Formula; Symmetry; System; Theory; Remark; Charge-state transition level (+/0) referenced to the VBM [eV]
ZnP2S6; C2/c; F on S's site; ML-HSE06; further charges may be stable; 1.41
IrS2; Pnma; F on S's site; ML-HSE06; further charges may be stable; 0.85
BaCa₂O₆W; P2₁/c; Ca on the Ba site (Ca_Ba); ML-r2SCAN with HSE06 band edges; further charges may be stable; 1.11
Cd2GeO4; Fddd; Ge on Cd's site; ML-r2SCAN+rVV10 with HSE06 band edges; further charges may be stable; 2.71
Cr₂Ge₃S₃Se₃; Pnma; Au replacing S (Au_S); ML-HSE06; further charges may be stable; 0.29
Hg2Zn3S5; Imm2; Cl on S's site; ML-HSE06; further charges may be stable; 1.71
MoFe2P12; Pbcn; S on P's site; ML-HSE06; further charges may be stable; 0.58
Ga₂O₄Sr; P2₁/c; Mn replacing Ga (Mn_Ga); ML-r2SCAN with HSE06 band edges; further charges may be stable; 2.49
ordered Zr₀.₇₅Ti₀.₂₅O₂; I4̄2m; Nb replacing Zr (Nb_Zr); ML-HSE06; further charges may be stable; 3.87
Al₃Ba₂Ga₃Se₁₅Sr₄; Cmc2₁; Zn replacing Se (Zn_Se); ML-DD-RSH-CAM; further charges may be stable; 2.13
AsPSnZn; I2₁2₁2₁; Ni replacing Zn (Ni_Zn); ML-r2SCAN with HSE06 band edges; further charges may be stable; 0.08
BiNb₇O₂₇S₂Sn; P6̄c2; O vacancy (V_O); ML-DD-RSH-CAM; further charges may be stable; 4.25
AlAs₃Ga₂; I4̄m2; As self-interstitial (Asᵢ); ML-HSE06; further charges may be stable; 0.76
Mg₂O₄Ti; Imma; N replacing O (N_O); ML-r2SCAN with HSE06 band edges; further charges may be stable; 1.49
Ag₄Rb₂S₃; C2/m; Ca replacing Ag (Ca_Ag); ML-HSE06; further charges may be stable; 0.87
CdGeAsP; I212121; Pr on Cd's site; ML-r2SCAN with HSE06 band edges; "further charges may be stable; 4f levels left out"; 1.05